Output of a DFT surrogate for materials that may not exist (not calculations):

| Formula | Symmetry | System | Method | Work function [eV] |
|---|---|---|---|---|
| Hf3C2O | C2/m | (10-1) surface | ML-r²SCAN+rVV10 | 2.6 |
| TiPdZr4(201) surface | No. 124 | - | ML-DFT-r2SCAN | 3.7 |
| Zn2PdSm(010) surface | No. 63 | - | ML-DFT-r2SCAN | 2.9 |
| Ga2NbTi3(01-12) surface | No. 164 | - | ML-DFT-r2SCAN | 4.3 |
| Mn5Si3(111) surface | No. 140 | - | ML-DFT-PBEsol | 4.6 |
| Ga2AuHf2(310) surface | No. 127 | - | ML-DFT-r2SCAN | 4.3 |
| Ru4Mg4Y5(310) surface | No. 87 | - | ML-DFT-r2SCAN | 3.3 |
| BeCu3(110) surface | No. 221 | - | ML-DFT-r2SCAN | 4.6 |